Surrogate-model predictions (not first-principles results).

hexagonal DyZn$_3$Cu$_4$B$_2$Pt$_3$ (space group P6/mmm) by ML-r²SCAN => E$_{form}$ (SOC) -0.4 eV atom⁻¹
tetragonal Mg$_2$Pt$_8$As (space group P4/mmm) by ML-r²SCAN => solar absorptivity of the opaque material 34 %